Rough figures, taken from calculations and perturbed at random

{"formula": "monoclinic HfO₂", "sg": "P2₁/c", "case": "F interstitial neighboring substitutional Sn on the Hf site", "xc": "approximate HSE06", "remark": "Sn_Hf–F_i can rearrange into a lower defect; the host may rearrange around F_i(0); F_i can rearrange into a lower defect", "pair binding energy (Sn_Hf (q = 0) + Fᵢ (q = 0) -> (Sn_Hf–Fᵢ) (q = 0), positive means attraction) [eV]": -0.53}